Machine-learning estimates, not calculations

Within ML-HSE06, a single P atom replacing Si next to the Mn-on-Si substitution in β-Si3N4 (remark: shallow levels aren't counted) is found to have a charge transition level (+1/0) below the conduction band minimum of 4.38 eV.